ML-r²SCAN+rVV10 with HSE06 band edges gives Cl substituting for Te in ordered CdTe0.25Se0.75 in R3m (optimal growth conditions for forming the defect) (remark: further charges may be stable) a formation energy in the +1 charge state with the Fermi level at the valence band maximum of -0.5 eV.
ML-r²SCAN+rVV10 with HSE06 band edges predicts that Br on Se's site in LaSe2 in P21/c (in the growth that favours it most) (remark: further charges may be stable) has a formation energy in the +1 charge state with the Fermi level at the valence band maximum of 0.3 eV.